These calculated values have been blurred a little, so none is exact

At the approximate HSE06 level, Sr on Hf's site next to interstitial Cu in monoclinic HfO2 in P21/c (remark: the host may rearrange around Sr_Hf(0)) shows a neutral binding energy of 6.09 eV.
At the approximate HSE06 level, the O_N-Sc_Al complex in wurtzite AlN shows a binding energy (positive if they attract) (O_N(0) + Sc_Al(0) → O_N–Sc_Al(0)) of 1.06 eV.
At the approximate HSE06 level, the nearest-neighbour pair of Sc substituting for Ga and the Be_i defect in wurtzite GaN in P63mc shows a complex binding energy with E_F at mid-gap of 0.72 eV.
At the approximate HSE06 level, a complex of a C_O substitution and Sc replacing a Hf atom in Hf0.5Zr0.5O2 in hafnia's polar orthorhombic form, with Hf and Zr in alternate (001) planes (remark: the host may rearrange around C_O–Sc_Hf(+5); C_O–Sc_Hf(+5) may not be converged; the host may rearrange around C_O–Sc_Hf(+3)) shows a position of the +5/+3 level above the VBM of 2.59 eV.
At the approximate HSE06 level, the nearest-neighbour configuration of substitutional F on the O site and a single N atom replacing O in α-Al2O3 in R-3c shows a binding energy of the pair in charge state 0 of 0.66 eV.
According to approximate HSE06, Si at a site normally held by C in the first coordination shell of an interstitial F atom in 4H-SiC has a E(+1/-1) − E_VBM of 1.19 eV.
At the approximate r2SCAN level, diffusing Mg interstitials with charge +2 in ZrO2 (monoclinic) shows a migration barrier (in all three dimensions) of 2.81 eV.
According to approximate HSE06, substitutional Cd on the In sublattice paired with Cd in place of one In atom in zinc-blende InP in F-43m (remark: the host may rearrange around Cd_In–Cd_In(0)) has a E_B (neutral) of 0.12 eV.